# Predictions of a model fitted to DFT for known or invented materials

Crystal	Symmetry	System	Method	Remark	Result
BaSi/a-ZrO2 gate stack	-	-	ML-r²SCAN	a learned potential made the glass; this method failed a lab check	effective work function 3.56 eV
Tl2Cu2O2SeS	P4mm, tetragonal	-	ML-r²SCAN	without LO-TO splitting	maximum zone-center phonon frequency (no LO-TO splitting) 492 1/cm
TlTa3O8	P-3m1, trigonal	-	ML-r2SCAN+rVV10	-	shear modulus 35.0 GPa
Mo2Si(P2O7)2	C2/c, monoclinic	-	ML-r2SCAN+U and HSE06	-	static ε_r 5.61
monolayer SnS2 on TaSe2	-	-	ML-r2SCAN+rVV10 with HSE06 band edges	this method failed a lab check	electron Schottky barrier 0.65 eV
Ag2HgGeS4	I-42m, tetragonal	-	ML-r²SCAN	-	electronic part of the relative permittivity (ε_el) 7.85
Na2HgGeTe4	I-42m, tetragonal	tellurium antisite on the germanium site (TeGe), in the growth that favours it most	ML-r2SCAN with HSE06 band edges	further charges may be stable	defect formation energy E^f for a mid-gap Fermi level 1.30 eV
LuSe2	C2/m, monoclinic	at 300 K	ML-r2SCAN+rVV10	-	κ_lat without phonon-isotope scattering 4.8 W m⁻¹ K⁻¹
Fr2KP	R3m, rhombohedral	-	ML-r2SCAN+rVV10	-	average electron effective mass 0.188 m₀
Os(0001)/AlF3(11−20) (rhombohedral trifluoride structure) interface	-	-	ML-r2SCAN+rVV10	this method failed a lab check	ideal work of separation 0.35 J/m2
ML arsenene contacted by HfSiS	-	-	ML-r2SCAN+rVV10	-	unrelaxed separation energy per unit area 0.27 J/m2
Sc2Pt–InAlP2(110) interface	-	-	ML-r²SCAN	-	interface energy E_int -0.46 J/m2